Machine-learned estimates follow: all values approximate what the named method would give, and none is a calculation or measurement. Some random noise has been added.

Next is Ir(111) on rock salt-type SrO(110) with an amount of Cl equivalent to 0.82 ML where the two meet (remark: this method failed a lab check: a work of adhesion's change between two substrates), where estimated r2SCAN+rVV10 puts the work of separation after relaxation at 1.5 J m⁻².
The estimated HSE binding energy (neutral pair from neutral constituents, energy cost of separating the pair) for a W–S defect pair (W_i–S_Si) in silicon-I is about 0.9 eV.
For Rh(111)/delafossite-type PtCoO2(01-12) with an amount of S equivalent to 2/3 ML between film and substrate (remark: not checked against measurements), estimated r²SCAN gives the relaxed work of separation (impurity left on the energetically preferred surface) as 0.4 J m⁻².
Estimated HSE predicts the binding energy of the complex for neutral pair from neutral constituents (energy cost of separating the pair) for Hf-site As complexed with an interstitial W atom in orthorhombic HfO2 (Pca21) to be about 3.3 eV.
Estimated r²SCAN | interstitial Fe at the interface of Si(111) with an overlayer of Lu (remark: an idealized interface) | dopant segregation energy (best interface site relative to the semiconductor interior, negative if the interface is preferred) | -1.80 eV
When a complex of interstitial Pd and a S-on-Sb substitution in zinc-blende GaSb (F-43m) is treated with estimated HSE, the complex binding energy (positive means attraction) for neutral pair from neutral constituents is 0.42 eV.
Estimated r²SCAN predicts the segregation energy per dopant atom for the YAs (rock salt)/Si(001) heterointerface hosting Be at a site normally held by Si (remark: an idealized interface) to be -1.5 eV.
If you need the E_bind (positive if bound) for neutral pair from neutral constituents for the B-Mn pair (B_Si–Mnᵢ) in zinc blende SiGe (chemically ordered alloy), estimated HSE gives 1.22 eV.
The estimated r²SCAN prediction for the work of separation after relaxation of TiN(001) bonded to La-ended X1 oxyorthosilicate-type La2SiO5(010) with F at 0.38 monolayer coverage in between (remark: not checked against measurements) is 1.44 J m⁻².
Density functional theory with estimated HSE puts the binding energy (positive if they attract) (between neutral defects) for interstitial Cr next to interstitial Sc in diamond cubic Si (Fd-3m) at 1.4 eV.
If you need the segregation energy for an extra Fe atom between lattice sites at an interface site in the amorphous Al2Ti2O7/Si(001) stack (remark: an idealized interface; a learned potential made the glass), estimated r²SCAN gives 0.0 eV.
Estimated r²SCAN dopant segregation energy (best interface site relative to the semiconductor interior, negative if the interface is preferred) for the Ge_Si substitutional defect located at the Si(111)/Pd boundary (remark: an idealized interface): 0.0 eV.
System: the gallium-hydrogen pair (Ga_Ge–H_Si) in zinc-blende SiGe (an ordered alloy); functional: estimated HSE; binding energy of the complex (energy cost of separating the pair) for neutral pair from neutral constituents: 1.2 eV.
In the estimated HSE description of the complex formed by Ge replacing Al and Li replacing Al in rhombohedral LaAlO3, the complex binding energy (neutral defects, isolated defects minus complex) is 4.4 eV.
For ML MoS2 with one Zr atom in place of a host Mo atom sitting right next to the N adatom, the estimated HSE pairing energy (isolated neutral defects minus neutral pair, positive if bound) is about 1.20 eV.
